Estimated by a model fitted to DFT

When substitutional Be on the B sublattice next to Si in place of one N atom in h-BN (P63/mmc) is calculated with ML-estimated HSE06 (remark: shallow levels aren't counted), the energy of the 0/-1 transition above the valence band top is 3.57 eV.
We ran estimated HSE06 on Lu on Si's site next to interstitial Fe in beta-Si3N4 (P63/m) and found that its binding energy (positive if they attract) (Fermi level at the conduction band's bottom) is -0.34 eV.
We ran ML-HSE06 on a nearest-neighbor pair of N substituting for O and La substituting for Hf in hafnon, HfSiO4 and found that its binding energy (positive if they attract) (La_Hf(-1) + N_O(+1) → La_Hf–N_O(0)) is 0.79 eV.
We ran ML-predicted HSE06 on the Nb-on-Ga substitution as a nearest neighbour of an extra C atom between lattice sites in wurtzite GaN (P63mc) (remark: shallow levels aren't counted) and found that its transition level above valence band (+2/+1) is 1.59 eV.